Surrogate-model predictions

- Si2N2O in Cmc21, B at a Si site next to a Na_i interstitial: ML-HSE06 binding energy evaluated at the valence band's top 0.31 eV
- wurtzite GaN in P63mc, one Sn atom in place of a host Ga atom and Ni at an interstitial site on neighbouring sites: surrogate HSE06 pair binding energy at total charge +1 0.05 eV
- θ-Al2O3, Ba substituting for Al paired with an extra, interstitial Cl atom: ML-predicted HSE06 binding energy for Ba_Al(0) + Cl_i(+1) → Ba_Al–Cl_i(+1) 0.96 eV
- hafnon, HfSiO4, yttrium in place of one hafnium atom beside magnesium replacing a hafnium atom: ML-estimated HSE06 neutral binding energy 0.69 eV